Within ML-r2SCAN+rVV10, CaCdSe2 (Cm) is found to have a mean electron mass of 0.249 m_e.

SrZnNi2As4O14 (P21/c) was studied in ML-r2SCAN+U, where its mean electron mass equals 0.42 m_e.

RbNaYb2Mg5BSb3 (R3) was studied in ML-r2SCAN+rVV10, where its mean electron mass equals 0.45 m_e.

CsLiMgH4 (R3m) was studied in ML-DFT (r2SCAN), where its mean electron mass equals 0.57 m_e.